None of the values below was calculated or measured; each is a machine-learned estimate of what the named method would yield. Some random noise has been added.

Method: ML-estimated DFT (r2SCAN); property: relaxed separation work (lower of the values for leaving the impurity on the film or on the substrate); structure: an interface holding O at an areal density of 5.2 nm^-2 between Ag(111) and TiO2(110) (rutile type) (remark: not checked against measurements); value: 1.4 J m⁻².
The ML-estimated r²SCAN+rVV10 functional places the relaxed work of separation (cost per unit area of detaching the film, with the impurity on the more favourable face) for Cu(111)/orthorhombic perovskite-structured LaScO3(100) with O at 8.0 atoms per nm² between film and substrate (remark: this method failed a lab check: a work of adhesion's change between two substrates) at 1.44 J m⁻².
The ML-estimated DFT (r2SCAN) data give the relaxed separation work (lower of the values for leaving the impurity on the film or on the substrate) for a layer of NiAl(110) on a substrate of Co2Si-structured Ni2Si(210) with 0.59 ML of B sandwiched between them (remark: not checked against measurements) as about 2.46 J m⁻².
If ML-estimated hybrid DFT (HSE06) is used for interstitial H trapped by a complex of one vacancy and four Ge on adjoining lattice sites in diamond cubic Si, the resulting attachment energy (one extra neutral interstitial joining a neutral cluster, positive if bound) is about 2.5 eV.
The value we adopt for the ML-estimated DFT (r2SCAN) impurity-modified work of separation of the Rh(111)-on-rhombohedral perovskite-structured LaAlO3(10-10) interface carrying S at 0.79 monolayer coverage (remark: not checked against measurements) is about 0.2 J m⁻².
Using ML-estimated DFT (r2SCAN), we find that the work of separation after relaxation for the Pd(001)-on-rock salt-structured NbN(001) interface carrying a sheet density of 7.2e14 Cl atoms per cm² (remark: not checked against measurements) is about 0.6 J m⁻².
In the case of the Fe_i defect at the buried interface of NiAs-covered Ge(001) (remark: an idealized interface), the segregation energy per atom (most stable interface position minus a position inside the semiconductor) from ML-estimated DFT (r2SCAN) is about -2.9 eV.
ML-estimated hybrid DFT (HSE06) | Li on Zn's site next to N on Te's site in ZnTe (F-43m) | Eb (neutral pair from neutral constituents, positive = bound) | 0.2 eV
The neutral-interstitial binding energy that ML-estimated hybrid DFT (HSE06) assigns to a vacancy with one In on neighbouring lattice sites in silicon-I with the vanadium interstitial attached is 2.06 eV.
Entry for Re(0001) on Ta-ended CuAl2-structured Ta2B(001) with Cr impurities at 6.0e14 cm⁻² between them (remark: this method has passed no lab check, and failed one on pairs that react): ML-estimated r²SCAN+rVV10 relaxed work of separation (impurity left on the energetically preferred surface) = 4.6 J m⁻².
With ML-estimated DFT (r2SCAN), the relaxed separation energy per unit area for NiAl(110) deposited over 3.5e14 atoms/cm² of C on rhenium diboride-structured ReB2(10-10) (remark: not checked against measurements) is about 2.7 J m⁻².
The entry for the C_F–Al_i pair in cubic CaF2 records the ML-estimated hybrid DFT (HSE06) Eb for neutral pair from neutral constituents (isolated defects minus complex) as 3.9 eV.
The entry for the cobalt-chromium pair (Co_i–Cr_i) in diamond cubic silicon records the ML-estimated hybrid DFT (HSE06) E_b (energy released on pairing) for neutral defects as about 1.0 eV.
